Estimates, from a fitted model

Table. ML-estimated band gap energy [eV].
NiWSe<sub>1.2</sub>O<sub>2.8</sub>: 1.35
Cs<sub>0.8</sub>Na<sub>1.2</sub>KSb: 0.87
Ag2 Cd1 S3 Se1 Sn1: 1.64
Sr3Fe2O5Br0.8Cl1.2 (space group I4/mmm): 2.18
Al2 Ca1 Te4: 2.08
Na0.41K0.59Ag2PS4: 2.89
ScCrSeS: 0.75
Ag1 Ga1 S4 Zn2: 2.81